VPd6In [P-31m], (21-31) surface | ML-r2SCAN | r2SCAN-calculated fluorine adsorption energy ΔE_F -1.3 eV
GaNi$_{2}$Si$_{6}$ [Immm], (011) slab | an ML model of the study of adsorption in HSE06 (starting from r2SCAN's structures) | HSE06 ΔE$_{ads}$(S) -0.5 eV
CeN [Fm$\bar{3}$m], (100) slab | ML-RPBE | DFT-RPBE adsorption energy E$_{ads}$ of H -0.1 eV
HfZr$_{2}$TiSi$_{6}$Se$_{2}$ [P4mm], (110) slab | ML-r2SCAN | r2SCAN-calculated carbon adsorption energy ΔE_C 2.2 eV
CaRu$_{2}$PbO$_{7}$ [C2/c], (010) slab | an ML model of the study of adsorption in HSE06+D4 (starting from r2SCAN's structures) | E$_{ads}$(F) from HSE06+D4 0.0 eV
YCo$_{2}$Si$_{4}$ [Pnma], (101) slab | an ML model of the study of adsorption in HSE06+D4 (starting from r2SCAN's structures) | E$_{ads}$(H) from HSE06+D4 -0.9 eV
TiCo$_{5}$ [Cmmm], (001) slab | an ML model of the study of adsorption in HSE06+D4 (starting from r2SCAN's structures) | E$_{ads}$ of CH$_{3}$ (HSE06+D4) 0.0 eV
AlGe$_{2}$ [Pnma], (210) slab | ML-RPBE | DFT-RPBE OH adsorption energy -0.9 eV